All values below are estimates from a machine-learned model of what the named method would give, not calculations or measurements. Some random noise has been added.

According to ML-predicted HSE, the interstitial binding energy (relative to the existing neutral cluster and a distant neutral interstitial, positive if bound) for the complex formed when the Zr_i defect joins the SbV complex in diamond cubic silicon equals 3.22 eV.
ML-predicted r²SCAN | Se on a host lattice site at the VGe2/SiGe(001) interface (remark: an idealized interface) | bulk-to-interface transfer energy (dopant energy at the best interface site minus that in the semiconductor) | -2.0 eV
Property: relaxed work of separation (impurity left on the energetically preferred surface); system: TiN(001) on Ti-terminated Ti3AlC2(0001) (312 MAX structure) with H at an areal density of 2.1 nm^-2 trapped beneath the film (remark: this method has passed no lab check, and failed one on pairs that react); ML-predicted r2SCAN+rVV10 value: about 2.27 J m⁻².
This section concerns a vacancy decorated with two Te and two S on adjacent substitutional sites in diamond-cubic Ge, whose total neutral-cluster binding energy in ML-predicted HSE is 8.99 eV.
The entry for a defect pair of a Ti interstitial and a substitutional Sn impurity (Ti_i–Sn_Ge) in diamond-cubic Ge (Fd-3m, No. 227) records the ML-predicted HSE binding energy of the complex (neutral defects, energy cost of separating the pair) as 0.4 eV.
According to ML-predicted HSE, the pair binding energy (neutral defects, energy cost of separating the pair) for a Sn–Te defect pair (Sn(In)–Te(O)) in bixbyite In₂O₃ (Ia-3, No. 206) equals about -0.94 eV.
The ML-predicted HSE number for the binding energy (positive if they attract) (between neutral defects) of the P_N-Sr_Si complex in β-Si3N4 is 2.14 eV.
If you need the binding energy (positive if they attract) (between neutral defects) for interstitial H next to interstitial N in diamond-cubic Ge (Fd-3m), ML-predicted HSE gives about 2.7 eV.
Density functional theory with ML-predicted HSE puts the pairing energy (neutral defects, positive = bound) for a defect pair of a substitutional Ru atom and the B interstitial in diamond cubic silicon at 2.6 eV.
In the ML-predicted HSE description of the barium–sodium complex (Ba_{Al}–Na_{i}) in corundum (aluminium oxide), the complex binding energy (energy cost of separating the pair) for neutral pair from neutral constituents is 6.53 eV.
If ML-predicted HSE is used for a F–Zn defect pair (Fᵢ–Znᵢ) in α-tin monoxide (No. 129), the resulting association energy for neutral defects (energy cost of separating the pair) is about 0.9 eV.
For a nearest-neighbor Fe_i–Nb_Si pair in silicon, we find the ML-predicted HSE binding energy (positive if they attract) (between neutral defects) to be 1.90 eV.
Estimated pairing energy (neutral pair from neutral constituents, energy cost of separating the pair) for Fe on Al's site next to interstitial Pt in wurtzite AlN (P63mc) (ML-predicted HSE): 2.0 eV.
[ML-predicted r²SCAN] The relaxed work of separation for the W(110)/TiC(001) (rock salt structure) stack with an amount of S equivalent to 0.58 ML between the layers (remark: not checked against measurements) is 0.4 J m⁻².
Entry for La(111) on B-terminated ZrB2(0001) (aluminium diboride structure) with 3.8e14 atoms/cm² of S trapped beneath the film (remark: this method has passed no lab check, and failed one on pairs that react): ML-predicted r2SCAN+rVV10 separation energy per unit area (after relaxation, impurity kept on the side that minimizes the energy) = 4.5 J m⁻².
In this work, the binding energy Eb (energy cost of separating the pair) for neutral defects for a vacancy of B next to Ni on B's site in h-BN (P63/mmc) at the ML-predicted HSE level is about 3.4 eV.
